Estimates, from a fitted model

Each compound, then its ML-estimated energy gap [eV]
SrCaAl4O8 6.64
Sc2Si2NiI2O7 3.16
Ga0.69Hg0.1Sb0.9Te0.31 0.64
SiV4S8 0.47
La5Ga2W3Br3O18 3.58
Na0.4K0.6HgI3 2.50
NaSbTe6P2 0.89
Cu1.7Ag0.3ZnGeSe4 1.34